Estimates for ideal, clean interfaces

We ran surrogate r2SCAN+rVV10 on ruthenium aluminide (110)/ceria(111) (fluorite type) (remark: this method failed a lab check: a work of adhesion's change between two substrates) and found that its work of separation is 2.02 J/m^2.

We ran surrogate r2SCAN+rVV10 on orthorhombic Nb2B3(111) on top of tetragonal molybdenum disilicide (001) and found that its work of separation is 3.39 J/m^2.

We ran surrogate r2SCAN+rVV10 on cubic bismuth ruthenate (110) on top of cubic potassium auride oxide (110) (remark: this method failed a lab check: work of separation) and found that its work of separation is 0.9 J/m^2.

When tetragonal Nb4N5(100) on top of hexagonal rhenium(10-11) is calculated with surrogate r2SCAN+rVV10, the work of separation is 3.5 J/m^2.

When trigonal hafnium ditelluride (0001) on top of tetragonal Sr4As2O(001) is calculated with surrogate r2SCAN+rVV10 (remark: this method failed a lab check: work of separation), the work of separation is 0.58 J/m^2.

We ran surrogate r2SCAN+rVV10 on tetragonal molybdenum dioxide (101) on top of hexagonal LaCu2(0001) and found that its work of separation is 2.74 J/m^2.

When tetragonal gadolinium vanadate (110) on top of tetragonal rubidium tetrafluoroaluminate (100) is calculated with surrogate r2SCAN+rVV10, the work of separation is 0.98 J/m^2.

When orthorhombic nickel germanide (001) on top of monoclinic niobium triselenide (10-1) is calculated with surrogate r2SCAN+rVV10, the work of separation is 0.77 J/m^2.

We ran surrogate r2SCAN+rVV10 on trigonal silicon nitride (10-10) on top of monoclinic lead sesquioxide (100) and found that its work of separation is 2.24 J/m^2.

We ran surrogate r2SCAN+rVV10 on cubic sodium bromide (100) on top of cubic zinc gallate (100) and found that its work of separation is 0.78 J/m^2.

We ran surrogate r2SCAN+rVV10 on Pn-3m SiC2N4(100) on I213 Hg3S2Cl2(100) and found that its work of separation is 0.38 J/m^2.

We ran surrogate r2SCAN+rVV10 on cubic LuPd(100) on top of orthorhombic Mg2PN3(100) (remark: this method failed a lab check: work of separation) and found that its work of separation is 1.82 J/m^2.